Rb<sub>2</sub>ZrCl<sub>6</sub> in Fm-3m, cubic, (110)-oriented surface, from the bulk band edges
functional: ML-HSE06
VBM depth below vacuum: 8.24 eV

Rb4V2O7 in C2/m, (001) surface, from the bulk band edges
functional: ML-r2SCAN+U+rVV10
VBM depth below vacuum: 5.69 eV

TlFeTe₂ in I4̄2d, (1 0 2) surface, from the bulk band edges
functional: ML-r2SCAN+rVV10
VBM depth below vacuum: 5.11 eV

Zn2SnS4 in I-42m, (102) surface, from the bulk band edges
functional: ML-HSE06
VBM depth below vacuum: 7.13 eV